K3ScB2O6 (P-3m1) by ML-r2SCAN shifted to the HSE06 gap → onset of direct absorption at 10 per μm 6.70 eV